Predictions of a model fitted to DFT.

Within ML-DFT (r2SCAN), the neutral V<sub>Sr</sub> defect in SrPtGe (P4/m) (strontium-rich environment) is found to have a defect formation enthalpy ΔH<sub>f</sub> of 3.10 eV.

Within ML-DFT (r2SCAN), a neutral Zr vacancy in PbY2ZrO6 (C2) (Zr-rich) is found to have a defect formation enthalpy ΔH<sub>f</sub> of 12.62 eV.

The neutral V<sub>O</sub> defect in TaNbO<sub>5</sub> (Ama2) (oxygen-rich environment) was studied in ML-DFT (r2SCAN), where its defect formation enthalpy ΔH<sub>f</sub> equals 4.78 eV.

Within ML-r2SCAN+rVV10, the neutral V<sub>O</sub> defect in ScGaO<sub>2</sub> (R-3m) (oxygen-rich environment) is found to have a defect formation enthalpy ΔH<sub>f</sub> of 5.66 eV.

The neutral V<sub>Pb</sub> defect in PbSbF<sub>7</sub> (P-1) (lead-rich environment) was studied in ML-DFT (r2SCAN), where its defect formation enthalpy ΔH<sub>f</sub> equals 9.51 eV.

A neutral Cu vacancy in ZrCu4Ag (F-43m) (Cu-rich) was studied in ML-DFT (r2SCAN), where its defect formation enthalpy ΔH<sub>f</sub> equals 1.24 eV.

A neutral Mg vacancy in Y3Mg7Rh (P63/mmc) (Mg-rich) was studied in ML-DFT (r2SCAN), where its defect formation enthalpy ΔH<sub>f</sub> equals 1.03 eV.

Within ML-DFT (r2SCAN), a neutral Cu vacancy in SrCa3CuIrO10 (C2/m) (Cu-rich) is found to have a defect formation enthalpy ΔH<sub>f</sub> of 3.52 eV.

Within ML-DFT (r2SCAN), the neutral V<sub>Fe</sub> defect in Fe<sub>4</sub>Al<sub>2</sub>C (I4<sub>1</sub>/amd) (iron-rich environment) is found to have a defect formation enthalpy ΔH<sub>f</sub> of 1.01 eV.

Within ML-DFT (r2SCAN), the neutral V<sub>O</sub> defect in Zn<sub>4</sub>SiB<sub>6</sub>TeO<sub>14</sub> (P1) (oxygen-rich environment) is found to have a defect formation enthalpy ΔH<sub>f</sub> of 5.39 eV.

The neutral V<sub>Be</sub> defect in Be<sub>2</sub>H<sub>2</sub>Se (I-42d) (beryllium-rich environment) was studied in ML-r2SCAN+rVV10, where its defect formation enthalpy ΔH<sub>f</sub> equals 2.62 eV.

The neutral V<sub>N</sub> defect in C<sub>16</sub>H<sub>8</sub>Br<sub>2</sub>N<sub>2</sub> (Cc) (nitrogen-rich environment) was studied in ML-DFT (r2SCAN), where its defect formation enthalpy ΔH<sub>f</sub> equals 2.32 eV.

Within ML-DFT (r2SCAN), a neutral Sc vacancy in Sc4ZrZn (P4/mmm) (Sc-rich) is found to have a defect formation enthalpy ΔH<sub>f</sub> of 1.79 eV.

Within ML-r2SCAN+rVV10, a neutral Zn vacancy in Zn4TeS3 (Pmn21) (Zn-rich) is found to have a defect formation enthalpy ΔH<sub>f</sub> of 3.52 eV.

The neutral V<sub>Si</sub> defect in Hf<sub>2</sub>SnSiO<sub>8</sub> (P-1) (silicon-rich environment) was studied in ML-DFT (r2SCAN), where its defect formation enthalpy ΔH<sub>f</sub> equals 13.68 eV.

The neutral V<sub>Ru</sub> defect in Ca<sub>2</sub>YRuO<sub>6</sub> (P2<sub>1</sub>/c) (ruthenium-rich environment) was studied in ML-DFT (r2SCAN), where its defect formation enthalpy ΔH<sub>f</sub> equals 9.61 eV.

Within ML-DFT-PBEsol, the neutral V<sub>N</sub> defect in Sc<sub>3</sub>GaN (Pm-3m) (nitrogen-rich environment) is found to have a defect formation enthalpy ΔH<sub>f</sub> of 5.05 eV.

The neutral V<sub>Ba</sub> defect in Ba<sub>2</sub>NBr (R-3m) (barium-rich environment) was studied in ML-DFT (r2SCAN), where its defect formation enthalpy ΔH<sub>f</sub> equals 3.69 eV.

Within ML-DFT (r2SCAN), the neutral V<sub>Hf</sub> defect in HfNbTe<sub>4</sub> (C2/m) (hafnium-rich environment) is found to have a defect formation enthalpy ΔH<sub>f</sub> of 3.62 eV.

The neutral V<sub>Ag</sub> defect in MgZn<sub>5</sub>Ga<sub>2</sub>Ag<sub>2</sub>S<sub>10</sub> (I222) (silver-rich environment) was studied in ML-r2SCAN+rVV10, where its defect formation enthalpy ΔH<sub>f</sub> equals 1.25 eV.

A neutral O vacancy in NiGaAlO4 (P4122) (O-rich) was studied in ML-DFT (r2SCAN), where its defect formation enthalpy ΔH<sub>f</sub> equals 5.35 eV.

Within ML-r2SCAN+rVV10, the neutral V<sub>Be</sub> defect in Cd<sub>3</sub>BeS<sub>8</sub> (R3) (beryllium-rich environment) is found to have a defect formation enthalpy ΔH<sub>f</sub> of 2.75 eV.

Within ML-DFT (r2SCAN), the neutral V<sub>B</sub> defect in BSe<sub>3</sub> (P1) (boron-rich environment) is found to have a defect formation enthalpy ΔH<sub>f</sub> of 1.70 eV.

The neutral V<sub>Pd</sub> defect in Ba<sub>2</sub>PdGa (R3m) (palladium-rich environment) was studied in ML-r2SCAN+rVV10, where its defect formation enthalpy ΔH<sub>f</sub> equals 1.49 eV.

The neutral V<sub>Mg</sub> defect in AmMg<sub>2</sub>SrO<sub>4</sub> (P3m1) (magnesium-rich environment) was studied in ML-DFT (r2SCAN), where its defect formation enthalpy ΔH<sub>f</sub> equals 1.09 eV.

The neutral V<sub>Ce</sub> defect in Cs<sub>4</sub>Ce<sub>2</sub>U<sub>2</sub>Se<sub>3</sub>S<sub>9</sub> (P1) (cerium-rich environment) was studied in ML-r2SCAN+rVV10, where its defect formation enthalpy ΔH<sub>f</sub> equals 7.68 eV.

The neutral V<sub>Fe</sub> defect in ScFe<sub>5</sub> (P6/mmm) (iron-rich environment) was studied in ML-DFT (r2SCAN), where its defect formation enthalpy ΔH<sub>f</sub> equals 1.79 eV.

The neutral V<sub>Se</sub> defect in CuHg<sub>2</sub>AuSe<sub>4</sub> (P4/mmm) (selenium-rich environment) was studied in ML-r2SCAN+rVV10, where its defect formation enthalpy ΔH<sub>f</sub> equals 0.67 eV.

Within ML-DFT (r2SCAN), the neutral V<sub>N</sub> defect in ZrMo<sub>7</sub>N<sub>8</sub> (Fm-3m) (nitrogen-rich environment) is found to have a defect formation enthalpy ΔH<sub>f</sub> of 0.52 eV.

The neutral V<sub>O</sub> defect in GaAlO<sub>3</sub> (P3<sub>1</sub>21) (oxygen-rich environment) was studied in ML-hybrid DFT (HSE06), where its defect formation enthalpy ΔH<sub>f</sub> equals 5.14 eV.

The neutral V<sub>Mg</sub> defect in Mg<sub>22</sub>Sc<sub>3</sub>Ga<sub>6</sub>Ru<sub>3</sub> (Immm) (magnesium-rich environment) was studied in ML-DFT (r2SCAN), where its defect formation enthalpy ΔH<sub>f</sub> equals 0.63 eV.

Within ML-DFT (r2SCAN), the neutral V<sub>Fe</sub> defect in RuFe<sub>3</sub> (Pm-3m) (iron-rich environment) is found to have a defect formation enthalpy ΔH<sub>f</sub> of 1.94 eV.